We study Ni4Co2ZrAs4, whose ML-estimated longitudinal sound speed is 5.3 km/s.